Estimated by a model fitted to DFT

Compound & Functional & Remark & Result \\
\hline
Pm-3m YbPd(110) on R-3c Al2O3(01-12) & estimated r2SCAN+rVV10 & this method failed a lab check: work of separation & separation work 1.57 J m-2 \\
Ti$_{3}$SiC$_{2}$(0001) on top of Mg$_{4}$Ta$_{2}$O$_{9}$(0001) & estimated r2SCAN+rVV10 & this method failed a lab check: work of separation & separation work 2.65 J m-2 \\
Cu(111) deposited on ZrC(110) & estimated r2SCAN+rVV10 & this method has passed no lab check, and failed one on pairs that react & ideal work of separation (W$_{sep}$) 3.37 J m-2 \\
Zr$_{5}$Ge$_{3}$(10$\bar{1}$0) on top of Bi$_{2}$In$_{4}$S$_{9}$(100) & estimated r2SCAN+rVV10 & this method failed a lab check: work of separation & separation work 1.89 J m-2 \\